Machine-learning estimates, not calculations

Crystal & Method & Remark & Work of separation W_sep [J m⁻²] \\
\hline
P6/mmm YGa2(0001) on Cmcm CaSO4(001) & surrogate r2SCAN+rVV10 & this method failed a lab check: work of separation & 0.7 \\